Machine-learning estimates, not calculations

IrO2(101) with a RuAl(110) overlayer
functional: surrogate r2SCAN+rVV10
remark: this method has passed no lab check, and failed one on pairs that react
ideal work of separation: 3.66 J/m2

I-43d Cu15Si4(100) on P63/mmc Hf(10-10)
functional: surrogate r2SCAN+rVV10
ideal work of separation: 3.93 J/m2